These calculated values have been blurred a little, so none is exact

approximate HSE06 hybrid DFT predicts that Ge on Al's site next to interstitial O in α-Al2O3 in R-3c has an association energy (Ge(Al)[+] + O(i)[0] -> (Ge(Al)–O(i))[+], positive if bound) of -0.5 eV.
approximate HSE06 hybrid DFT gives a complex of nitrogen replacing oxygen and carbon replacing oxygen (NO–CO) in alpha-quartz SiO2 in P3221, #154 an association energy (C(O)[0] + N(O)[0] -> (C(O)–N(O))[0], positive if bound) of 2.88 eV.
approximate HSE06 hybrid DFT gives O on N's site next to interstitial N in wurtzite GaN in P63mc an association energy (neutral defects, positive if bound) of 1.49 eV.
approximate HSE06 hybrid DFT predicts that a complex of silicon replacing gallium and silicon replacing gallium (SiGa–SiGa) in 3C-GaP has an association energy (neutral defects, positive if bound) of 0.21 eV.